CaRh (Pm-3m) / ML-DFT-LDA / DOS at EF 0.68 per eV per atom
La2MgGe3 (Cc) / ML-r²SCAN / DOS at EF 0.170 per eV per atom
Ba4YSi2Sn (No. 200) / ML-r²SCAN / DOS at EF 0.374 per eV per atom
YPd5Zn2 (No. 139) / ML-r²SCAN / DOS at EF 0.261 per eV per atom